These calculated values have been blurred a little, so none is exact

4H-SiC, interstitial O as a nearest neighbour of Sc occupying one Si site; approximate HSE06; transition level for +1/0 relative to the VBM 0.51 eV
rutile TiO2, Al_Ti-Mg_Ti pair; approximate HSE06 (remark: sensitive to the host's soft mode; the host may rearrange around Al_Ti–Mg_Ti(+1)); binding energy when E_F lies at the host's own trapped hole's level 0.79 eV
β-Ga2O3, complex of Al at a Ga site and a Ca_Ga substitution; approximate HSE06; (+1/0) level measured from the valence band maximum 0.59 eV
tetragonal GeO2, F on O's site next to F on O's site; approximate HSE06; binding energy (positive if they attract) (between neutral defects) -0.84 eV
monoclinic ZrO2 (P21/c), Ta_Zr substitution beside Ga substituting for Zr; approximate HSE06; +1/0 charge-state transition energy above the VBM 1.13 eV
hafnon, HfSiO4, vacancy left by a missing O atom adjacent to the O vacancy; approximate HSE06; complex binding energy with E_F at the valence band's top 0.99 eV
In0.5Ga0.5As, with In and Ga in alternate (001) planes (the real alloy is mostly random), In vacancy with a vacant As site as its nearest neighbour; approximate HSE06 (remark: v_In can rearrange into a lower defect); binding energy evaluated at mid-gap 1.45 eV
ordered zincblende GeSi, diffusion of interstitial vanadium, +2 charge state, unpaired electrons: 3; approximate DFT-HSE06; E<sub>mig</sub> for 3D diffusion 1.38 eV
wurtzite GaN, Ca on Ga's site next to a vacancy of Ga; approximate HSE06 (remark: the host may rearrange around Ca_Ga–v_Ga(-1); Ca_Ga–v_Ga can rearrange into a lower defect); energy of the -1/-3 transition above the valence band top 1.95 eV
sapphire (Al2O3), complex of Ga at an Al site and Ti substituting for Al; approximate HSE06; transition level above valence band (-1/-3) 7.14 eV
monoclinic HfO2, complex of indium at a hafnium site and substitutional titanium on the hafnium sublattice; approximate HSE06; binding energy (positive if they attract) (between neutral defects) -0.14 eV
wurtzite AlN (P63mc), Ga on Al's site next to S on N's site; approximate HSE06; transition level for +1/0 relative to the VBM 5.05 eV
BN (F-43m), C replacing a B atom paired with a C_B substitution; approximate HSE06; +2/+1 thermodynamic level (from VBM) 3.61 eV
wurtzite ZnO (P63mc), complex of Ga substituting for Zn and an extra, interstitial H atom; approximate HSE06; binding energy (positive if they attract) (between neutral defects) -0.53 eV
Cu, Co_Cu–V_Cu pair, fcc; approximate r2SCAN; rate-limiting migration barrier (in all three dimensions) 0.97 eV
zinc-blende GaAs, Ga_As-V_As complex; approximate HSE06 (remark: Ga_As–v_As can rearrange into a lower defect; v_As can rearrange into a lower defect); binding energy in the neutral charge state 1.09 eV
Ag (Fm-3m), migration of interstitial B, fcc; approximate r2SCAN; energy barrier for diffusion (excluding formation) (in all three dimensions) 0.9 eV
zinc-blende InP, C occupying one P site with the Be-on-In substitution as its nearest neighbour; approximate HSE06; neutral complex dissociation energy -0.12 eV
HfZrO4 (Pc), C substituting for O beside a C atom occupying an O site, an ordered alloy; approximate HSE06 (remark: the host may rearrange around C_O–C_O(+8); C_O–C_O(+8) may not be converged; the host may rearrange around C_O(+4); a level of C_O–C_O may be missing); binding energy (positive if they attract) (C_O(+4) + C_O(+4) → C_O–C_O(+8)) -0.57 eV
bixbyite In2O3, diffusing F interstitials with charge -1; approximate r2SCAN; migration barrier (in all three dimensions) 1.46 eV
ZrSiO4 (I41/amd), migration of interstitial Ta, zircon-type, charge +5; approximate r2SCAN; migration barrier (along [0 0 1]) 2 eV
beta-Si3N4 (P63/m), C_Si-O_i pair; approximate HSE06 (remark: C_Si–O_i(0) can rearrange into a lower defect; C_Si–O_i can rearrange into a lower defect); binding energy associated with C_Si(0) + O_i(0) → C_Si–O_i(0) 1.38 eV
LaAlO3, Cl in interstitial configuration with charge -1, rhombohedral; approximate HSE06 (remark: The lowest form's or the saddle's largest moves, in the smaller cell and then in HSE06, add up to over 0.8 Å, so HSE06's value is less sure); rate-limiting migration barrier (in all three dimensions) 0.73 eV
bcc Nb, Ga_Nb-V_Nb pair; approximate r2SCAN; kinetic barrier to long-range diffusion (in all three dimensions) 0.79 eV